Task: estimate the ML-DFT (r2SCAN) result for Zr2Co (No. 140).
Answer: vibrational free energy (298 K) -30 meV/atom